Estimates for ideal, clean interfaces

Crystal & Theory & Remark & Work of separation [J m-2] \\
\hline
Pna21 CdP2(100)/Pnma CaTiO3(010) & ML-r2SCAN+rVV10 & - & 0.81 \\
Ibam V6Si5(110) on Cmc21 Si2N2O(010) & ML-r2SCAN+rVV10 & this method failed a lab check: work of separation & 2.22 \\
La(111) on LiCl(110) (rock salt structure) & ML-r2SCAN+rVV10 & this method failed a lab check: a work of adhesion's change between two substrates & 0.63 \\
P63/mmc PdTe(10-11) on P21 Te2O5(10-1) & ML-r2SCAN+rVV10 & this method failed a lab check: work of separation & 0.55 \\
Im-3m V(110)/P63/mmc Hf(0001) & ML-r2SCAN+rVV10 & - & 4.36 \\
Fddd TiSi2(001)/Fm-3m Cu(111) & ML-r2SCAN+rVV10 & - & 2.99 \\
Pm-3m SmRh(100)/Pm-3m ScF3(100) & ML-r2SCAN+rVV10 & this method failed a lab check: work of separation & 1.17 \\
P6/mmm YGa2(10-11)/Fm-3m Ag(111) & ML-r2SCAN+rVV10 & - & 1.94 \\
Fm-3m Au(100)/Pnma Li3PO4(101) & ML-r2SCAN+rVV10 & this method failed a lab check: work of separation & 0.53 \\
Pm-3m TaIr3(100)/P63/mmc NiSb(0001) & ML-r2SCAN+rVV10 & - & 4.51 \\
Fm-3m Co2MnSn(100)/Fm-3m ThN(100) & ML-r2SCAN+rVV10 & - & 3.37 \\
Fm-3m Cu(111)/F-43m BeSe(111)A & ML-r2SCAN+rVV10 & this method failed a lab check: work of separation & 1.18 \\